Output of a DFT surrogate for materials that may not exist (not first-principles results).

When the Ag-Zn compound Ag₅Zn₆ in #71 is calculated with ML-r2SCAN meta-GGA, the worst-axis ρ0λ is 13 ×10⁻¹⁶ Ω m².
We ran ML-r2SCAN meta-GGA on AuSi₅As₄ in #139 and found that its worst-axis ρ0λ is 52 ×10⁻¹⁶ Ω m².
We ran ML-r2SCAN meta-GGA on Ca5Co15Bi8P12Ru15 in P-6m2 and found that its worst-axis ρ0λ is 80 ×10⁻¹⁶ Ω m².
We ran ML-r2SCAN+rVV10 on Sn₅AgNd₂Ca₂Te₈ in #35 and found that its worst-axis ρ0λ is 197 ×10⁻¹⁶ Ω m².
When PrCo₁₂B₆ (praseodymium cobalt boride) in #166 is calculated with ML-r2SCAN meta-GGA, the worst-axis ρ0λ is 20 ×10⁻¹⁶ Ω m².
When Mg2Zn2Bi4Au15 in P-4m2 is calculated with ML-r2SCAN meta-GGA, the worst-axis ρ0λ is 26 ×10⁻¹⁶ Ω m².
When CuCrTaS₄ (copper chromium tantalum sulfide) in #74 is calculated with ML-r2SCAN meta-GGA, the worst-axis ρ0λ is 51 ×10⁻¹⁶ Ω m².
We ran ML-r2SCAN meta-GGA on Ti₄CCa₂N in #164 and found that its worst-axis ρ0λ is 63 ×10⁻¹⁶ Ω m².
When Ca₂Fe₂₅Ag₂Ge₁₀ (calcium iron silver germanide) in #44 is calculated with ML-r2SCAN meta-GGA, the worst-axis ρ0λ is 28 ×10⁻¹⁶ Ω m².
We ran ML-r2SCAN meta-GGA on the La-Hf-Sc-Ta compound La₂Hf₁₄Sc₅Ta in #38 and found that its worst-axis ρ0λ is 41 ×10⁻¹⁶ Ω m².
We ran ML-r2SCAN meta-GGA on Mg6IrPt2 in P-3m1 and found that its worst-axis ρ0λ is 16 ×10⁻¹⁶ Ω m².
We ran ML-r2SCAN meta-GGA on YRh2Si3 in I4/mmm and found that its worst-axis ρ0λ is 30 ×10⁻¹⁶ Ω m².
We ran ML-r2SCAN meta-GGA on the Y-Ag-Ga compound YAgGa₃ in #107 and found that its worst-axis ρ0λ is 52 ×10⁻¹⁶ Ω m².
When the Fe-Ni-Zn compound Fe₃Ni₄Zn in #123 is calculated with ML-r2SCAN meta-GGA, the worst-axis ρ0λ is 11 ×10⁻¹⁶ Ω m².
We ran ML-r2SCAN meta-GGA on the Mg-In-Ag compound Mg₇InAg₁₂ in #111 and found that its worst-axis ρ0λ is 14 ×10⁻¹⁶ Ω m².
When Y3Mg4Ni4 in Immm is calculated with ML-r2SCAN meta-GGA, the worst-axis ρ0λ is 23 ×10⁻¹⁶ Ω m².